Properties predicted by machine learning for materials that may not exist (not simulated directly).

With ML-r²SCAN+rVV10 with HSE06 band edges, we obtain for I-42d SiO2(001) on I41/amd TiO2(101) a VBO (SiO₂ relative to TiO₂) of -0.8 eV.